Surrogate-model predictions

surrogate HSE06 gives a vacancy of N next to a vacancy of N in wurtzite GaN [P63mc] an energy released by the reaction v_N(0) + v_N(0) → v_N–v_N(0) of 1.07 eV.
estimated HSE06 predicts that the C_i-Na_i pair in silicon has a pair binding energy at total charge -1 of 1.12 eV.
ML-predicted HSE06 predicts that Y on the Sr sublattice and a single Cl interstitial side by side in tetragonal SrTiO3 (remark: shallow levels aren't counted) has a position of the +2/+1 level above the VBM of 1.63 eV.
ML-HSE06 predicts that interstitial C immediately neighbouring Ni at a site normally held by B in cubic BN has a neutral-state association energy of 3 eV.
ML-estimated HSE06 predicts that a single W atom replacing Si next to the Ag-on-C substitution in 3C-SiC has an association energy for Ag_C(0) + W_Si(+2) → Ag_C–W_Si(+2) of 1.49 eV.
ML-HSE06 predicts that the Li_Hf-Sr_Hf pair in m-HfO2 (remark: shallow levels aren't counted) has a transition level below conduction band (-3/-5) of 3.03 eV.
ML-estimated HSE06 gives Zn on Si's site next to Zr on Si's site in low quartz (SiO2) (remark: shallow levels aren't counted) a thermodynamic -1/-2 level above the valence band of 3.1 eV.
surrogate HSE06 gives substitutional In on the Al sublattice paired with a Sn atom occupying an Al site in α-Al2O3 (remark: shallow levels aren't counted) a ε(+1/-1) referenced to the valence band edge of 5.72 eV.
ML-estimated HSE06 predicts that the 1NN complex of Si on the Ga sublattice with Hf at a site normally held by Ga in β-Ga2O3 has a binding energy with pair and constituents neutral of -0.28 eV.
surrogate HSE06 predicts that I_P bound to a nearest-neighbour P vacancy in charge state +1 in zinc-blende GaP has a rate-limiting migration barrier of 3.11 eV.
estimated r2SCAN predicts that Hf atom at an interstitial site [+4] in BeO [P63mc] (wurtzite) has a diffusion barrier of 3.03 eV.
surrogate HSE06 gives the Te_O-Zn_La pair in hexagonal La2O3 [P-3m1] a binding energy of the pair in charge state -3 of 1.41 eV.
ML-HSE06 predicts that C at a Ge site next to a Si_Ge substitution in alpha-quartz GeO2 (remark: shallow levels aren't counted) has a transition level below conduction band (+1/0) of 4.54 eV.
ML-estimated HSE06 predicts that niobium on the scandium site paired with an oxygen vacancy in bixbyite Sc2O3 (remark: shallow levels aren't counted) has a location of ε(+2/+1) above the valence band edge of 3.71 eV.
ML-estimated HSE06 gives interstitial Li next to interstitial O in β-Si3N4 a binding energy associated with Li_i(+1) + O_i(0) → Li_i–O_i(+1) of 0.58 eV.
ML-predicted HSE06 predicts that one Ga atom in place of a host O atom next to the Sr-on-Al substitution in rhombohedral LaAlO3 has an equilibrium binding energy at mid-gap of 1.47 eV.
ML-estimated HSE06 gives Ga on N's site next to interstitial N in wurtzite AlN (remark: shallow levels aren't counted) an energy of the +1/0 transition above the valence band top of 3.03 eV.
estimated HSE06 gives the La-on-Zr substitution adjacent to B substituting for Zr in HfZrO4 [Pc] (an ordered alloy) a binding energy evaluated at mid-gap of 0.53 eV.
ML-estimated HSE06 predicts that the Zr_Zn substitutional defect and the Ga vacancy on neighbouring sites in crystalline InGaZnO4, with Ga and Zn ordered in rows (remark: shallow levels aren't counted) has a (+2/0) level measured from the valence band maximum of 0.95 eV.
ML-estimated HSE06 gives the As_Zr-Sb_Zr complex in monoclinic ZrO2 [P21/c] a complex binding energy, As_Zr(+1) + Sb_Zr(+1) → As_Zr–Sb_Zr(+2) of 0.17 eV.
ML-predicted r2SCAN predicts that the +3 state of As on the Se site paired with a Se vacancy in ZnSe (zinc-blende) has a diffusion barrier of 1.56 eV.
ML-HSE06 gives Fe at an interstitial site with Si on the Al sublattice as its nearest neighbour in B3 AlAs a binding energy for Si_Al(+1) + Fe_i(0) + e⁻ → Si_Al–Fe_i(0) of 0.12 eV.
surrogate HSE06 predicts that a single Co interstitial paired with a single Sb atom replacing Sn at nearest-neighbour distance in rutile SnO2 [P42/mnm] (remark: shallow levels aren't counted) has a thermodynamic charge transition level (+3/+2) from the valence band of 1.63 eV.
ML-HSE06 gives Br on O's site next to S on O's site in bixbyite In2O3 a binding energy (positive if they attract) (Br_O(+1) + S_O(+2) → Br_O–S_O(+3)) of -0.23 eV.